A fitted model's guesses for possibly hypothetical materials:

At the ML-DFT (r2SCAN) level, Ag1 Be1 Ca1 F1 Ge2 O6 in P2₁2₁2₁, orthorhombic shows a Debye temperature of 434 K. At the ML-r²SCAN shifted to the HSE06 gap level, CaScCu2SbO7 in I41/a shows a birefringence at 589 nm of 0.089. According to ML-DFT (r2SCAN), Al4Fe2N in Fd-3m has a size of the spin polarisation at Fermi level of 1.0 %. According to ML-hybrid DFT (HSE06), FrK2RuO4 in I-4m2 has an estimated least direct gap of 2.12 eV. According to ML-DFT (r2SCAN), Al1 B2 Ca1 Zn1 in I4̄m2, tetragonal has a transverse sound speed of 4.74 km/s. According to ML-DFT (r2SCAN), Cu1 Ga7 Y2 in P4̄m2, tetragonal has a volume of 18.3 Å³ per atom. At the ML-DFT (r2SCAN) level, ZnP3O9 in Cc shows a longitudinal sound speed of 5.20 km/s. At the ML-DFT (r2SCAN) level, Mn18 Pd4 Sc5 Sn24 in Pmna, orthorhombic shows a states at Fermi level with spin-orbit coupling of 0.497 per eV per atom. At the ML-DFT (r2SCAN) level, Sc4RhGa12 in Im-3m shows an interband ε2 (5 eV) of 9.9. According to ML-DFT (r2SCAN), Mn1 Rh1 Si1 in P6̄2m, hexagonal has a spin polarisation at Fermi level of -25 %. At the ML-DFT (r2SCAN) level, Ni1 Rh2 Sc3 Sn3 in P6̄2m, hexagonal (remark: probably metallic, and in good metals electrons carry most of the heat) shows a minimum lattice thermal conductivity of 0.86 W/(m K). At the ML-DFT (r2SCAN) level, Al5 Rh3 Tm2 in C2/c, monoclinic (remark: probably metallic, and in good metals electrons carry most of the heat) shows a minimum lattice thermal conductivity of 0.89 W/(m K). According to ML-r²SCAN+U, SrMo4O8(AsO4)2 in I-42m has a largest shear thickness coupling k2 of 0.9 %. According to ML-r²SCAN+rVV10, C₁₂H₃₀N₂O₇ in R3, rhombohedral has an electron density of states mass of 6.2 m_e. At the ML-DFT (r2SCAN) level, Co2 Fe10 Ge4 N1 Zr2 in P3̄m1, trigonal shows an interband ε2 (0.75 eV) of 48.2. At the ML-DFT (r2SCAN) level, Ba6Y3Fe9O20 in Pmmm shows a states at Fermi level of 0.120 per eV per atom.